Compound; Functional; Work of adhesion W_adh for rigid separation [J m⁻²]
monolayer MoSe2 on W(100); ML-r2SCAN+rVV10; 2.07
single-layer WSSe (Se side down) on a Pd(111) electrode; ML-r2SCAN+rVV10; 1.16
monolayer PtS2 on CuZn(110); ML-r2SCAN+rVV10; 0.99
monolayer antimonene on Fe(110); ML-r2SCAN+rVV10; 1.65
monolayer PtS2 on Rh(111); ML-r2SCAN+rVV10; 2.00
monolayer HfSe2 on Ir(111); ML-r2SCAN+rVV10; 1.15
single-layer GaSe on a Cr(110) electrode; ML-r2SCAN+rVV10; 1.37
single-layer PdS2 on a MoSi2(110) electrode; ML-r2SCAN+rVV10; 1.56
single-layer SnO on a Ti3C2Cl2 electrode; ML-r2SCAN+rVV10; 0.19
monolayer ZrSe2 on Tl(0001); ML-r2SCAN+rVV10; 0.62
monolayer PtS2 on Nb(100); ML-r2SCAN+rVV10; 6.28
single-layer PtTe2 on a NiTe2 electrode; ML-r2SCAN+rVV10; 0.40
monolayer PdS2 on TiC(100); ML-r2SCAN+rVV10; 0.60
single-layer WSSe (Se side down) on a Rh(111) electrode; ML-r2SCAN+rVV10; 1.23
single-layer Bi2Te3 on a RuAl(110) electrode; ML-r2SCAN+rVV10; 2.33
single-layer GaTe on a VS2 electrode; ML-r2SCAN+rVV10; 0.27
single-layer ZrS3 on an Ag(110) electrode; ML-r2SCAN+rVV10; 0.76
monolayer ZrS3 on Ir(100); ML-r2SCAN+rVV10; 3.20
single-layer HfSe2 on a Tl(10-10) electrode; ML-r2SCAN+rVV10; 0.48
single-layer ZrS3 on a ZrSiSe electrode; ML-r2SCAN+rVV10; 0.30
single-layer Bi2Se3 on a ZrC(100) electrode; ML-r2SCAN+rVV10; 0.57
single-layer InSe on a Pb(100) electrode; ML-r2SCAN+rVV10; 0.30
single-layer HfSe2 on a Ru(10-11) electrode; ML-r2SCAN+rVV10; 1.45
single-layer InSe on a Cu(111) electrode; ML-r2SCAN+rVV10; 0.76